Surrogate-model predictions

1. monoclinic zirconia [P2₁/c, no. 14], As-F pair (As_O–F_O): ML-predicted HSE (remark: shallow levels aren't counted) transition level (6+/4+) above Ev 1.7 eV
2. zinc-blende aluminum arsenide, I-S pair (I_As–S_As): ML-HSE (remark: shallow levels aren't counted) transition level (3+/+) above Ev 1.45 eV